All values below are estimates from a machine-learned model of what the named method would give, not calculations or measurements. Some random noise has been added.

The short answer is that the estimated HSE06 pair binding strength (energy by which the neutral pair lies below its separate neutral constituents) for bixbyite Sc2O3 with a single As atom replacing Sc sitting right next to an interstitial Co atom is 2.4 eV.
The table lists the estimated HSE06 neutral-pair binding energy (positive when the pair is more stable than its separate neutral parts) for an extra Zn atom on the monolayer paired with an adsorbed Ta atom at nearest-neighbour distance in monolayer WSe2 as 2.6 eV.
Going by estimated r2SCAN, the interface segregation energy (referenced to the dopant inside the semiconductor, negative if the best interface site attracts it) for an interstitial N atom where Pt3Si meets SiGe(001) (remark: an idealized interface) should be about -2.4 eV.
Entry for one Li atom in place of a host Ti atom next to Cr substituting for Ti in anatase TiO2: estimated HSE06 pair dissociation energy (energy needed to split the neutral pair into isolated neutral defects) = 1.8 eV.
According to estimated r2SCAN, the relaxed work of separation (cost per unit area of detaching the film, with the impurity on the more favourable face) for In(101) in contact with sinoite-type Si2N2O(010) across an interface containing 5.8e14 B atoms per square centimetre (remark: not checked against measurements) equals 0.8 J/m2.
